According to ML-r2SCAN+rVV10, Rh(111) on Y2SiO5(001) (X2 oxyorthosilicate structure) (remark: this method failed a lab check) has a separation work of 1.18 J/m^2.
At the ML-r2SCAN+rVV10 level, the Pb(111)–fluorite-type BaF2(110) interface (remark: this method failed a lab check) shows a separation work of 0.27 J/m^2.